Rough figures, taken from calculations and perturbed at random

Compound  Symmetry  System  Method  Fixed-charge binding energy for Ta_Hf(-1) + H_i(-1) → Ta_Hf–H_i(-2) [eV]
monoclinic HfO2  P21/c  nearest-neighbor pair of an extra, interstitial H atom and a Ta atom occupying a Hf site  approximate HSE06  -0.08